Ge₄Bi₂Te₅ (space group C222₁, no. 20), 300 K | ML-r2SCAN+rVV10 | percentage contribution of tunneling to thermal conductivity: 17.2
AgMg(NO₃)₂ (space group P1, no. 1), 300 K | ML-r2SCAN meta-GGA | percentage contribution of tunneling to thermal conductivity: 14.5
CrSiSe3 (space group P21/m), at 300 K | ML-r2SCAN+rVV10 | percentage contribution of tunneling to thermal conductivity: 0.9
Lu₄Zn₄As₄SO₃ (space group P4̄m2, no. 115), 300 K | ML-r2SCAN meta-GGA | percentage contribution of tunneling to thermal conductivity: 5.4